Neural-network predictions for possibly hypothetical materials (not simulated directly).

[ML-r2SCAN] monoclinic Sc2Hf3Si4 (space group Cm, monoclinic): interband ε_2 at 1.5 eV = 19.7
[ML-r2SCAN] Nd2MnGa6 (space group Fm-3m): color coordinate L* = 78.9